## Rh with Cd in solid solution (750 K)
ML-r²SCAN results
grain boundary segregation free energy: -0.59 eV

## YNi in No. 62, Ni and Y on each other's sites, charge: 0
ML-r²SCAN results
defect formation energy E_form of a closely spaced antisite pair: 4.33 eV